Machine-learning estimates, not calculations

Tc(10-11)/rhombohedral Ga2O3(01-12) stack by ML-estimated r2SCAN+rVV10 (remark: this method failed a lab check: work of separation) -> interface separation energy 2.4 J/m²
TmIn3(100)/TiSb2(110) stack by ML-estimated r2SCAN+rVV10 -> interface separation energy 1.8 J/m²
I-42d CuGaTe2(110) on F-43m ZnTe(110) by ML-estimated r2SCAN+rVV10 -> interface separation energy 0.9 J/m²
Pm-3n W(100) on Fm-3m Al(100) by ML-estimated r2SCAN+rVV10 -> interface separation energy 4.4 J/m²
P63/mmc Zr3Al3C5(0001) on R-3m Bi(0001) by ML-estimated r2SCAN+rVV10 -> interface separation energy 1 J/m²
FeAl3Si2(100)/MgCN2(01-12) stack by ML-estimated r2SCAN+rVV10 (remark: this method failed a lab check: work of separation) -> interface separation energy 0.6 J/m²
Pnma IrGe(101) on P63/mmc Nb4AlC3(0001) by ML-estimated r2SCAN+rVV10 -> interface separation energy 4.5 J/m²
PbClF(001)/MoSe2(0001) stack by ML-estimated r2SCAN+rVV10 -> interface separation energy 0.3 J/m²
Sr2Nb5O9(001)/Ti5Si4(001) stack by ML-estimated r2SCAN+rVV10 -> interface separation energy 2 J/m²
TiGa3(001)/Mg(0001) stack by ML-estimated r2SCAN+rVV10 -> interface separation energy 2.1 J/m²
cubic La(111)/ErNiSb(110) stack by ML-estimated r2SCAN+rVV10 (remark: this method failed a lab check: work of separation) -> interface separation energy 2.1 J/m²
YNi2(111)/Na3OCl(110) stack by ML-estimated r2SCAN+rVV10 (remark: this method failed a lab check: work of separation) -> interface separation energy 1.6 J/m²
Fe2B(001)/NdGa2(0001) stack by ML-estimated r2SCAN+rVV10 -> interface separation energy 3.5 J/m²
Fm-3m Ba2MgWO6(110) on F-43m LiZnN(110) by ML-estimated r2SCAN+rVV10 -> interface separation energy 1.1 J/m²
TmIn3(100)/MoP(10-10) stack by ML-estimated r2SCAN+rVV10 -> interface separation energy 2.6 J/m²
P42/mnm CoGa3(001) on P21/c Co2Al9(001) by ML-estimated r2SCAN+rVV10 -> interface separation energy 3.3 J/m²